Neural-network predictions (not first-principles results).

At the ML-r²SCAN level, Cu$_5$LaP$_2$ (space group Immm, #71) shows a modulus of elasticity of 136 GPa.

According to ML-r²SCAN, Zr2Pd2GaBi (space group Cmce) (at 300 K) has a percentage contribution of four-phonon processes to the scattering of heat-carrying phonons of 4.07.